ML estimates for real and hypothetical materials:

Calculations on SrZr0.25Sn0.75O3/KNbO3 on LSAT(001) with an ML model of a dielectric-dependent hybrid + SOC (remark: this method failed a lab check) yield a CBM of KNbO3 relative to SrZr0.25Sn0.75O3 of -2.36 eV. With ML-r2SCAN, we obtain for the (213) surface of MnAlN2 in I-42d a specific surface energy of 1.88 J/m2. Calculations on La2Pd3InSn4 in P-4m2 with ML-r2SCAN yield a K_0 of 89 GPa. Calculations on MgGe(InO3)2 in R-3 with ML-r2SCAN yield a m_h* of 2.72 m₀. Calculations on amorphous HfO2–Nb2O5–Bi2O3 (60.1 mol% HfO2, 29.4 mol% Nb2O5, 10.5 mol% Bi2O3) with ML-r2SCAN+rVV10 (remark: a learned potential made the glass) yield a mass density ρ_m of 7.02 g/cc. Calculations on CaZnZr (211) in Imma with ML-r2SCAN yield a workfunction of 3.14 eV. Calculations on monolayer Sb2Te3 supported on TaN(100) with ML-r2SCAN+rVV10 with HSE06 band edges (remark: this method failed a lab check) yield an n-type Schottky barrier of -0.36 eV. Calculations on a N-on-In antisite in ordered Ga0.875In0.125N in Cm with ML-HSE06 (remark: further charges may be stable) yield an E(1+/0) - E_VBM of 1.86 eV. With ML-r2SCAN+rVV10 with HSE06 band edges, we obtain for a Na-on-Sr substitution in SrGeF4 in P4/nmm (in the growth that favours it most) (remark: further charges may be stable) a midgap formation energy of 0.09 eV. Calculations on a two-layer MgCl2O6 slab with ML-r2SCAN+rVV10 (remark: this method failed a lab check) yield a work of separation W_sep of 0.293 J/m2. With ML-r2SCAN, we obtain for Ba3Bi4O9 in R3 a clamped-ion dielectric permittivity ε(∞) of 4.94. With ML-r2SCAN+rVV10 with HSE06 band edges, we obtain for a FeSe2(101)/hexagonal MoTe2(0001) junction a VBM of FeSe2 relative to MoTe2 of -0.22 eV. With ML-r2SCAN, we obtain for Zr5Ga2Bi2 in Cmce an ω_p of 1.97 eV. Calculations on a SrHfO3/LaLuxY1−xO3 (x = 0.75) heterostructure, (001) orientation, at the in-plane lattice constant of BiLuO3 with an ML model of a dielectric-dependent hybrid + SOC (remark: this method failed a lab check) yield a CBM of LaLu0.75Y0.25O3 relative to SrHfO3 of 0.95 eV. Calculations on an AgTaxNb1−xO3 (x = 0.25)/SrHfO3 heterostructure, (001) orientation, at the in-plane lattice constant of AgTa0.25Nb0.75O3 with an ML model of a dielectric-dependent hybrid + SOC (remark: this method failed a lab check) yield a CBM of SrHfO3 relative to AgTa0.25Nb0.75O3 of 2.86 eV. With ML-RPBE, we obtain for Y2FeSn4 (010) in Amm2 an OH adsorption energy using the revised PBE functional of Hammer, Hansen and Nørskov of -1.50 eV.